Calculated results with some random noise added

[approximate DFT (r2SCAN)] Ta [Im-3m], H migration by the interstitial mechanism, bcc: migration barrier (in all three dimensions) = 0 eV
[approximate DFT (r2SCAN)] Si, interstitial tin diffusion, charge state +2: migration barrier (in all three dimensions) = 1.29 eV
[approximate DFT (r2SCAN)] fluorite-type NiSi2, migration of the Au_{Ni}–Vac_{Ni} pair (remark: In r2SCAN the search met a form with two or more host atoms on other elements' sites, 3.1 eV under the path's top): migration barrier (in all three dimensions) = 3.5 eV
[approximate hybrid DFT (HSE06)] ZnO, interstitial copper diffusion, charge state +1: migration barrier (within the (0 0 1) plane) = 0.03 eV
[approximate DFT (r2SCAN)] InP, migration of the Y_{In}–Vac_{In} pair, charge state -3: migration barrier (in all three dimensions) = 1.43 eV
[approximate DFT (r2SCAN)] bulk 2H-WSe2, interstitial nickel diffusion, charge state 0: migration barrier (within the (0 0 1) plane) = 1.69 eV
[approximate hybrid DFT (HSE06)] corundum Al2O3, migration of the S_{O}–Vac_{O} pair, charge state 0 (remark: At the highest saddle the closed shell isn't the lowest electronic state): migration barrier (within the (0 0 1) plane) = 4.76 eV